Output of a DFT surrogate for materials that may not exist

crystal, symmetry, functional, remark, result
GaIrNiSn, I-4m2, ML-r2SCAN, -, density of states at the Fermi level with spin-orbit coupling 0.250 per eV per atom
Ag3Ni8Ga3Al10Ca18, P3m1, ML-r2SCAN, -, R at λ = 550 nm 55.8 %
TlMoHBr6, C2, ML-r2SCAN+U+rVV10, -, energy width of the spin-wave spectrum 12.8 meV
Cu12La, I4/mmm, ML-r2SCAN, -, unscreened Drude plasma frequency ħω_p 4.29 eV
a-Co43Fe32Zr25, -, ML-r2SCAN, a learned potential made the glass, average atomic coordination 12.5
Zr2NiSi2, C2/m, ML-r2SCAN, -, 66 component of the elastic stiffness tensor in Voigt notation 106.7 GPa
ErOCl, R-3m, ML-r2SCAN and r2SCAN+rVV10, -, real part of the refractive index 1.86
Si4Co3Cu, I4/mmm, ML-r2SCAN, -, first (lowest) plasmon energy 21.4 eV
AuRu2Ti3, P4/mmm, ML-r2SCAN, -, interband contribution to ε2 at 1.25 eV 27.0
palladium (001) in contact with Co-terminated cobalt monosilicide (111), -, ML-r2SCAN+rVV10, -, vertical distance across the interface 1.28 Å
InLiGeS4, Pnma, ML-r2SCAN, -, S-wave velocity VS 2.54 km/s
Si14H14BrN3La, P-1, ML-r2SCAN+rVV10 shifted to the HSE06 gap, -, Δn(λ → ∞) 0.181
W2Cu4TiSc, P42/nmc, ML-r2SCAN, -, R at λ = 650 nm 54.1 %
zirconium (0001) (P63/mmc)/tin dioxide (110) (P42/mnm) interface, -, ML-r2SCAN+rVV10, -, minimum atom–atom distance between film and substrate 2.06 Å
SnAu2CdTe3S, Cc, ML-r2SCAN+rVV10, -, predicted band gap including spin-orbit coupling 0.12 eV
VAlLiF6, P1, ML-r2SCAN+U, -, Poisson ratio 0.268